Surrogate-model predictions

Task: estimate the surrogate HSE06 result for interstitial H directly beside an extra Li atom between lattice sites in c-BN (remark: shallow levels aren't counted).
Answer: transition level below conduction band (+2/0) 2.89 eV